Estimates for ideal, clean interfaces

With estimated r2SCAN+rVV10, we obtain for P4/mcc TaTe4(110) on Fm-3m Pt(111) a work of separation of 1.56 J/m². With estimated r2SCAN+rVV10, we obtain for Fm-3m Cs2TeBr6(111) on P-3m1 AgScSe2(10-10) a work of separation of 0.29 J/m². With estimated r2SCAN+rVV10, we obtain for a Pd (111) [Fm-3m]/CdP2 (100) [Pna2_1] stack (remark: this method failed a lab check: work of separation) a work of separation of 2.15 J/m². With estimated r2SCAN+rVV10, we obtain for a TiB2 (10-11) [P6/mmm]/Ti5Si3 (10-10) [P6_3/mcm] stack a work of separation of 4.37 J/m². Calculations on a PdHg (101) [P4/mmm]/La10Si8O3 (10-10) [P6/mmm] stack with estimated r2SCAN+rVV10 yield a work of separation of 2.14 J/m². Calculations on a Ti4O5 (001) [I4/m]/AgCd2GaS4 (100) [Pmn2_1] stack with estimated r2SCAN+rVV10 (remark: this method failed a lab check: work of separation) yield a work of separation of 1.34 J/m². Calculations on a V3Sn (100) [Pm-3n]/Sc2O3 (100) [Ia-3] stack with estimated r2SCAN+rVV10 (remark: this method failed a lab check: work of separation) yield a work of separation of 1.93 J/m². With estimated r2SCAN+rVV10, we obtain for Pm-3m NdCd(110) on R-3m B6O(01-12) (remark: this method failed a lab check: work of separation) a work of separation of 2.9 J/m². Calculations on Pbcn V2C(010) on P6322 BaAl2O4(0001) with estimated r2SCAN+rVV10 (remark: this method failed a lab check: work of separation) yield a work of separation of 2.48 J/m². Calculations on Tl(0001) on V-ended V3Si(001) (A15 structure) with estimated r2SCAN+rVV10 (remark: this method has passed no lab check, and failed one on pairs that react) yield a work of separation of 1.84 J/m². With estimated r2SCAN+rVV10, we obtain for a ZrH2 (101) [I4/mmm]/Ti5Te4 (110) [I4/m] stack a work of separation of 1.09 J/m². With estimated r2SCAN+rVV10, we obtain for a LuIr2 (111) [Fd-3m]/SrCO3 (001) [Pnma] stack (remark: this method failed a lab check: work of separation) a work of separation of 1.39 J/m². Calculations on Cmc21 Si2N2O(110) on Fm-3m Ar(110) with estimated r2SCAN+rVV10 yield a work of separation of 0.13 J/m². Calculations on a 6H SiC (0001)A/Ba3Nb2O8 (0001) [R-3m] stack with estimated r2SCAN+rVV10 yield a work of separation of 2.28 J/m². Calculations on a Cr3Si (110) [Pm-3n]/PbTiO3 (100) [P4mm] stack with estimated r2SCAN+rVV10 (remark: this method failed a lab check: work of separation) yield a work of separation of 2.81 J/m². With estimated r2SCAN+rVV10, we obtain for Cmcm VB(010) on P4mm BaTiO3(210) (remark: this method failed a lab check: work of separation) a work of separation of 2.66 J/m².